Sc4TaBi5 in Immm, no. 71 by ML-r2SCAN -> bulk resistivity at room temperature 55 uOhm cm
Eu3NpPd3Pt9 in Pm-3m, no. 221 by ML-PBEsol -> bulk resistivity at room temperature 33.1 uOhm cm
Ti9Mo in Cmmm, no. 65 by ML-r2SCAN -> bulk resistivity at room temperature 121 uOhm cm
AgO2 in Pnnm, no. 58 by ML-r2SCAN -> bulk resistivity at room temperature 24.0 uOhm cm
Ga3TiN4 in Pm-3m, no. 221 by ML-r2SCAN -> bulk resistivity at room temperature 27.8 uOhm cm
Ti2WNi in Fm-3m, no. 225 by ML-r2SCAN -> bulk resistivity at room temperature 18.3 uOhm cm
Y3Zn3Si in Imm2, no. 44 by ML-r2SCAN -> bulk resistivity at room temperature 68 uOhm cm
Sr3Ca5 in Cmcm, no. 63 by ML-r2SCAN -> bulk resistivity at room temperature 23.3 uOhm cm